Machine-learning estimates for materials that may not exist (not calculations)

| crystal | symmetry | functional | ε_inf |
|---|---|---|---|
| Lu3AlS6 | Ia-3, No. 206 | ML-r2SCAN | 5.97 |